Estimated by a model fitted to DFT

We ran ML-r2SCAN+rVV10 on a film of cubic ZrIr₃(100) on scheelite-type SrZnF₄(101) (remark: this method failed a lab check: work of separation) and found that its work of interfacial separation is 1.87 J/m^2. When a film of trigonal PtSe₂(0001) on cubic CuCl(111)A is calculated with ML-r2SCAN+rVV10 (remark: this method failed a lab check: work of separation), the work of interfacial separation is 0.28 J/m^2. We ran ML-r2SCAN+rVV10 on a film of hexagonal Nb₃S₄(10-10) on CuAu-I-type MnPt(110) and found that its work of interfacial separation is 1.82 J/m^2. When a film of B2 ThTe(110) on hexagonal Sr(0001) is calculated with ML-r2SCAN+rVV10, the work of interfacial separation is 1.05 J/m^2. We ran ML-r2SCAN+rVV10 on Pd(001) on TaSi2(0001) (C40 structure) (remark: this method has passed no lab check, and failed one on pairs that react) and found that its work of separation (WoS) is 4.62 J/m^2. When a film of orthorhombic PtGe(001) on cubic YMg(110) is calculated with ML-r2SCAN+rVV10, the work of interfacial separation is 2.8 J/m^2. We ran ML-r2SCAN+rVV10 on P-62m SrAs(10-10) on Fddd InOF(101) and found that its work of interfacial separation is 1.96 J/m^2. When P6/mmm LaGa2(10-12) on R-3m Ca2AsI(10-14) is calculated with ML-r2SCAN+rVV10 (remark: this method failed a lab check: work of separation), the work of interfacial separation is 0.97 J/m^2. When the Rh(001)–TaN-terminated tungsten carbide-type TaN(10−11) interface is calculated with ML-r2SCAN+rVV10 (remark: this method has passed no lab check, and failed one on pairs that react), the work of separation (WoS) is 4.37 J/m^2. When a film of tetragonal Ti₅Se₄(100) on hexagonal NiAs(10-10) is calculated with ML-r2SCAN+rVV10, the work of interfacial separation is 1.34 J/m^2. When a film of NaCl-type ThP(100) on rhombohedral NaHF₂(01-12) is calculated with ML-r2SCAN+rVV10 (remark: this method failed a lab check: work of separation), the work of interfacial separation is 0.6 J/m^2. We ran ML-r2SCAN+rVV10 on a film of monoclinic ZrTe₃(001) on hexagonal V₂AlC(0001) and found that its work of interfacial separation is 2.14 J/m^2. We ran ML-r2SCAN+rVV10 on R-3c Ni3C(11-23) on I4/mmm Ba4Sb2O(001) (remark: this method failed a lab check: work of separation) and found that its work of interfacial separation is 1.54 J/m^2. We ran ML-r2SCAN+rVV10 on I4/mmm TiAl3(112) on Ibam SiSe2(010) (remark: this method failed a lab check: work of separation) and found that its work of interfacial separation is 0.58 J/m^2. When P-1 Nb2Se9(001) on C2/m Ga2O3(100) is calculated with ML-r2SCAN+rVV10, the work of interfacial separation is 0.21 J/m^2. When a film of cubic AlSb(110) on hexagonal BaNiO₃(10-10) is calculated with ML-r2SCAN+rVV10, the work of interfacial separation is 0.42 J/m^2. We ran ML-r2SCAN+rVV10 on a film of cubic ZrMo₂(111) on Fe2P-type Pd₂Si(0001) and found that its work of interfacial separation is 4.09 J/m^2. We ran ML-r2SCAN+rVV10 on a film of orthorhombic CaAg(111) on cubic Pd₃Sn(100) and found that its work of interfacial separation is 2.93 J/m^2. When Cmcm VB(111) on Pm-3n V3Ge(111) is calculated with ML-r2SCAN+rVV10, the work of interfacial separation is 4.63 J/m^2. When a film of delafossite PtCoO₂(0001) on trigonal SrMg₂N₂(0001) is calculated with ML-r2SCAN+rVV10 (remark: this method failed a lab check: work of separation), the work of interfacial separation is 3.06 J/m^2. When Pm-3m YbIn(111) on P6422 TaSi2(10-11) is calculated with ML-r2SCAN+rVV10, the work of interfacial separation is 2.42 J/m^2. We ran ML-r2SCAN+rVV10 on a film of CrSi2-type TaGe₂(0001) on orthorhombic CsS(010) (remark: this method failed a lab check: work of separation) and found that its work of interfacial separation is 0.99 J/m^2. When a film of rhombohedral Ti₅Al₂C₃(0001) on tetragonal BaTe₃(101) is calculated with ML-r2SCAN+rVV10 (remark: this method failed a lab check: work of separation), the work of interfacial separation is 3.09 J/m^2. When a film of cubic C(110) on monoclinic PbTi₃O₇(100) is calculated with ML-r2SCAN+rVV10, the work of interfacial separation is 0.73 J/m^2.